Predictions of a model fitted to DFT for materials that may not exist

Crystal & Symmetry & Theory & Predicted band gap [eV] \\
\hline
K3TaTeSe3 & R3m & ML-r²SCAN & 2.28 \\
CuSi2O5 & Pnma & ML-r²SCAN+U & 2.80 \\